* Rb4BrI3 in Cmmm: ML-r²SCAN+rVV10 hole DOS effective mass 4 m0
* Ag8Mn2Se4F5 in P4/mmm: ML-r2SCAN A^U 1.2
* Y3SrP3 in R3m: ML-r2SCAN magnetic moment per atom 0.01 μ_B/atom
* Sr2CuFeSn2O6 in Pnc2: ML-r²SCAN+U shifted to the HSE06 gap refractive index at 589 nm 2.6
* Cs3Li3UPa2Cl18 in P-1: ML-r²SCAN+rVV10 and r²SCAN position of the strongest infrared absorption band 286 1/cm
* Pa9ZnGe2 in I4/mmm: ML-r2SCAN plasma frequency along the direction where it is highest 3.4 eV
* Sc2HfY2Sb10 in P6_3/mmc: ML-r²SCAN+rVV10 ρ 7.0 g/cm3
* Cd7CrSi8As4P12 in P1: ML-HSE06 electronic polarizability 75 Å³ per formula unit